Machine-learning estimates for known or invented materials:

[ML-r2SCANh] ordered Sn0.125Si0.875N (space group Cm, monoclinic): static εr = 10.1
[ML-r2SCAN+U and HSE06] BaMn8Cr2Fe2O23 (space group P-1, triclinic): static εr = 14.9
[ML-r2SCANh] AgZn2GaS4 (space group I-42m, tetragonal): static εr = 8.4
[ML-DFT-HSE06] Ca2MoO4 (space group Pbca): static εr = 15.7
[ML-r2SCANh] ZnTiO2F2 (space group Pc, monoclinic): static εr = 22.4
[ML-r2SCANh] Ca4Ta2O9 (space group P-3c1, trigonal): static εr = 12.4
[ML-DFT-r2SCAN] BiIrS (space group P213): static εr = 25.5
[ML-PBEsol+U] manganese phosphorus trisulfide (space group R-3, rhombohedral): static εr = 9.7
[ML-DFT-r2SCAN] strontium selenogallate (space group Cccm, orthorhombic): static εr = 9.6
[ML-PBEsol+U] LaCeSe2F2 (space group P4mm, tetragonal): static εr = 20.3
[ML-HSE06+D3] MgHgSeS (space group P3m1): static εr = 11.3
[ML-r2SCAN and r2SCAN+rVV10] ordered Mg0.4Cd0.6Se (space group I-4m2, tetragonal): static εr = 8.3
[ML-r2SCAN and r2SCAN+rVV10] Mg8Te8Se7S (space group Cmce, orthorhombic): static εr = 18.6
[ML-DFT-r2SCAN] BaB2S4 (space group Cccm, orthorhombic): static εr = 7.6
[ML-DFT-r2SCAN] AlRhZrO5 (space group Pbam): static εr = 14.8
[ML-DFT-r2SCAN] Al(SeO4)(OH) (space group C2/c, monoclinic): static εr = 7.2
[ML-r2SCAN+rVV10 and HSE06] C13H15ClN2O4 (space group P-1, triclinic): static εr = 4.08
[ML-r2SCAN and HSE06] BeCu2O3 (space group Cmmm): static εr = 9.0
[ML-DFT-r2SCAN] MgCd2Te3 (space group Cmc2_1, orthorhombic): static εr = 9.1
[ML-r2SCAN and r2SCAN+rVV10] TiGa2Ag2As4Se (space group Pnma, orthorhombic): static εr = 20.7
[ML-r2SCAN and r2SCAN+rVV10] Ba2HoInS5 (space group Cmc21): static εr = 12.9
[ML-r2SCAN and HSE06] Ti4CuSb3O15 (space group R-3): static εr = 32.4
[ML-DFT-r2SCAN] ZnZrNb2O8 (space group C2/c): static εr = 27.0
[ML-r2SCAN+U and HSE06] CeOBr (space group P4/nmm): static εr = 16.0